Estimates, from a fitted model

# ML-estimated forbidden gap [electron volts]
Cu2ZnSn0.65Ge0.35S4: 1.66
CaAg2GeS4: 1.92
LiIn(GeSe3)2: 2.25
Sm2Br3: 0.68
Te0.01Se0.99Ge: 1.13
KAg3S2: 1.29
AlCaLaO4: 5.71
YAl0.9In2.1S6: 2.20
RbY2TlS4: 2.62
Eu2Ge2S5: 1.94
Dy4Ga0.92Al0.08SbS9: 2.19
LiGa0.4In0.6Te2: 1.79
La3MgAlO7: 5.56
Ce2SeO2: 2.27
Ga1.82Tl0.18Se2.65: 2.21
NdAgS2: 2.15
I4Zr: 2.38
PrSbSe2O: 0.92
Ba2V3BiS11: 1.44
Eu2Si2ZnSe6O: 2.26
MnBi0.02P0.98HO3: 4.80
SrScV0.01Cu0.99S3: 2.13
Ba2TeS: 3.30
CdTiS3: 1.15